Approximate values: calculated results with some random noise added.

Approximate hybrid DFT (HSE06) | diffusion of interstitial Si in YAG (Y3Al5O12) (Ia-3d, No. 230, garnet, charge state +2) (remark: 1 of the search's elastic bands or relaxations gave no result, which could hide a lower path; In r2SCAN a form with the displaced host atom further from the guest, or the host further rearranged, lies up to 0.4 eV below the lowest compact form) | migration energy (Em) for three-dimensional transport | 0.9 eV
Note on the complex formed by Zr substituting for Sc and the H interstitial in bixbyite scandium oxide: trap level Et − Ev (0/2+) with approximate hybrid DFT (HSE06) is about 3.1 eV.
The E_bind (isolated defects minus complex) for neutral defects obtained with approximate hybrid DFT (HSE06) for the complex formed by P substituting for Si and the H interstitial in zirconium silicate (ZrSiO4) (I41/amd, No. 141) is 2.88 eV.
Going by approximate hybrid DFT (HSE06), the energy for P-site substitution in the InP interior with respect to the main interfacial site for sulfur substituted for arsenic or phosphorus at the interface between In0.5Ga0.5As and the InP(001) substrate (incorporated dose: 1.43x10^14 at/cm2) should be about 0.01 eV.
